Estimates from a network trained on simulations for possibly hypothetical materials (not first-principles results).

Within ML-HSE06, glassy S-Ga-Te-Si-As (18 at.% Ga, 11 at.% Te, 8 at.% Si and 4 at.% As, balance S) (remark: a learned potential made the glass) is found to have an estimated band gap excluding tail states of 2.14 eV.

amorphous Si67Sr29Sc4 oxide was studied in ML-HSE06 (remark: a learned potential made the glass), where its estimated electronic gap counting tail states equals 5.50 eV.

Within ML-HSE06, glassy GeMgON (36.7 at.% Ge, 1.1 at.% Mg, 37.3 at.% O and 24.9 at.% N) (remark: a learned potential made the glass) is found to have an estimated electronic gap counting tail states of 3.34 eV.

glassy scandium magnesium silicon oxide (Sc0.63Mg0.26Si0.11O1.425) was studied in ML-r2SCAN (remark: a learned potential made the glass), where its estimated electronic gap counting tail states equals 4.04 eV.

glassy Se-S-Sb-Ge (23 at.% S, 8 at.% Sb and 6 at.% Ge, balance Se) was studied in ML-r2SCAN+D3 (remark: a learned potential made the glass), where its estimated band gap excluding tail states equals 1.59 eV.

Within ML-r2SCAN+D3, glassy Se-S-Si-Ga (15 at.% S, 9 at.% Si and 8 at.% Ga, balance Se) (remark: a learned potential made the glass) is found to have an estimated band gap excluding tail states of 1.57 eV.

Within ML-r2SCAN, glassy titanium silicon lanthanum oxide (Ti0.68Si0.22La0.1O1.95) (remark: a learned potential made the glass) is found to have an estimated electronic gap counting tail states of 2.97 eV.

amorphous Ta48Y31Si21 oxide was studied in ML-HSE06 (remark: a learned potential made the glass), where its estimated electronic gap counting tail states equals 4.98 eV.

glassy Te-S-Ge-Si (25 at.% S, 11 at.% Ge and 9 at.% Si, balance Te) was studied in ML-r2SCAN+D3 (remark: a learned potential made the glass), where its estimated band gap excluding tail states equals 1.22 eV.

glassy Te-Ge-Se-Ga (24 at.% Ge, 22 at.% Se and 16 at.% Ga, balance Te) was studied in ML-HSE06 (remark: a learned potential made the glass), where its estimated band gap excluding tail states equals 1.59 eV.

Within ML-HSE06, glassy silicon yttrium magnesium oxide (Si0.57Y0.28Mg0.15O1.71) (remark: a learned potential made the glass) is found to have an estimated electronic gap counting tail states of 5.72 eV.

Within ML-r2SCAN, amorphous Al47Si31La22 oxynitride with 8% N (remark: a learned potential made the glass) is found to have an estimated electronic gap counting tail states of 3.68 eV.